Machine-learning estimates, not calculations

## Sc2O3 [Ia-3], C_O-V_O pair [0], bixbyite
ML-HSE06 results
hopping barrier for long-range diffusion: 1.98 eV

## tetragonal rutile SnO2, Ag on the Sn site next to C at an O site
ML-predicted HSE06 results
fixed-charge binding energy (q = +1): 4.94 eV

## C, Si(i) in charge state +2, diamond-cubic
estimated HSE06 results
migration energy: 2.7 eV

## GaP [F-43m], N_P-V_P pair in charge state -1, zinc-blende
ML-predicted r2SCAN results
energy barrier for diffusion (excluding formation): 2.57 eV